Estimates for ideal, clean interfaces

- Cu (001)/MoO<sub>2</sub> (100) (tugarinovite type): ML-predicted r2SCAN+rVV10 (remark: this method has passed no lab check, and failed one on pairs that react) ideal work of separation 1.6 J/m2
- P4/mbm Mo3B2(110) on Pm-3m TmAu(110): ML-predicted r2SCAN+rVV10 ideal work of separation 3.6 J/m2
- film of trigonal BeF<sub>2</sub> (10-11) on cubic AlP (110): ML-predicted r2SCAN+rVV10 ideal work of separation 0.8 J/m2
- film of half-Heusler LiAlGe (110) on cubic RbAu (110): ML-predicted r2SCAN+rVV10 ideal work of separation 0.9 J/m2
- C2/c SrGa4O7(001) on Pn-3m Ag2O(110): ML-predicted r2SCAN+rVV10 ideal work of separation 1 J/m2
- I4/mcm Mo5Si3(110) on P63/mcm Zr5Ge3(10-10): ML-predicted r2SCAN+rVV10 ideal work of separation 3.8 J/m2
- film of monoclinic NbSe<sub>3</sub> (001) on pyrochlore Bi<sub>2</sub>Ru<sub>2</sub>O<sub>7</sub> (110): ML-predicted r2SCAN+rVV10 ideal work of separation 1 J/m2
- Pm-3m CoGa(110) on Pnma CaTiO3(001): ML-predicted r2SCAN+rVV10 (remark: this method failed a lab check: work of separation) ideal work of separation 0.9 J/m2
- film of orthorhombic Mo<sub>2</sub>C (010) on B2 TbMg (110): ML-predicted r2SCAN+rVV10 ideal work of separation 3.3 J/m2
- film of cubic ThN (100) on tetragonal Li<sub>2</sub>CN<sub>2</sub> (101): ML-predicted r2SCAN+rVV10 (remark: this method failed a lab check: work of separation) ideal work of separation 0.9 J/m2
- film of body-centered tetragonal In (001) on cubic CoSi (100): ML-predicted r2SCAN+rVV10 ideal work of separation 1.9 J/m2
- film of orthorhombic BaTiO<sub>3</sub> (100) on cubic Ba<sub>2</sub>MgWO<sub>6</sub> (100): ML-predicted r2SCAN+rVV10 ideal work of separation 3 J/m2
- film of tetragonal PbTiO<sub>3</sub> (210) on tetragonal InGaP<sub>2</sub> (100) [zincblende (110)]: ML-predicted r2SCAN+rVV10 ideal work of separation 1 J/m2
- film of CaCu5-type YCo<sub>5</sub> (0001) on rhombohedral Bi<sub>3</sub>Se<sub>4</sub> (0001): ML-predicted r2SCAN+rVV10 ideal work of separation 2.3 J/m2
- film of cubic Fe<sub>4</sub>N (111) on rhombohedral La<sub>4</sub>Ti<sub>3</sub>O<sub>12</sub> (01-12): ML-predicted r2SCAN+rVV10 (remark: this method failed a lab check: work of separation) ideal work of separation 1.6 J/m2
- P63/m Ba4Ta2O9(0001) on R-3m NiBr2(0001): ML-predicted r2SCAN+rVV10 ideal work of separation 0.3 J/m2